Surrogate-model predictions

[estimated r2SCAN+rVV10] NdSe2 (100) [P21/c] with an Y6WO12 (11-20) [R-3] overlayer: ideal work of separation = 0.9 J m⁻²